Approximate values: calculated results with some random noise added.

Entry for N on O's site next to Sr on La's site in hexagonal La2O3 (P-3m1) (remark: the host may rearrange around N_O–Sr_La(+1)): approximate r²SCAN transition level above valence band (+1/-1) = about 1.58 eV.
The approximate HSE functional places the segregation energy (from the interior of Si) for an interstitial oxygen impurity at the film-substrate interface of GaP on Si(001) (1.69×10¹⁴ atoms/cm²) at -0.2 eV.
The table lists the approximate r2SCAN (VASP, unrelaxed, k points: 2) segregation energy from the bulk for sample 1 of the interface between amorphous Ti0.62(Si,Ge)0.38 and the underlying Si0.5Ge0.5 with As-for-Ge substitution in the film (site 7, adjacent to 8 Ti and 1 Si) as about -1.40 eV.
We report the approximate HSE binding energy (positive if they attract) (between neutral defects) for Sc on Al's site next to interstitial H in wurtzite AlN (P63mc) as about 0.56 eV.
Applied to Fe on Ga's site next to N on O's site in β-Ga2O3 (C2/m) (remark: the host may rearrange around Fe_Ga–N_O(+4); Fe_Ga–N_O(+4) may not be converged), approximate HSE gives the binding energy (positive if they attract) (Fe_Ga(0) + N_O(+4) → Fe_Ga–N_O(+4)) as about -0.22 eV.
Approximate HSE puts the binding energy (positive if they attract) (between neutral defects) for a pair made of a substitutional C impurity at the As site and an interstitial H atom (C_As–H_i) in cubic BAs (F-43m, cubic) at 2.48 eV.
If approximate PBE0 is used for Al on Hf's site next to a vacancy of O in monoclinic HfO2 (P21/c), the resulting transition level above valence band (0/-1) is about 4.9 eV.
As for MgCl2 on MoSi2N4, the electron barrier from the lower sheet into the upper with approximate r2SCAN+rVV10 with HSE06 band edges comes out at 2.20 eV.
